| formula | theory | remark | work of separation [J/m²] |
|---|---|---|---|
| interface between Be(0001) and monazite-type LaPO<sub>4</sub>(010) | ML-r2SCAN+rVV10 | this method failed a lab check | 0.5 |
| interface between Ir(111) and CuAl2-type Ta<sub>2</sub>Si(112) | ML-r2SCAN+rVV10 | this method failed a lab check | 5.3 |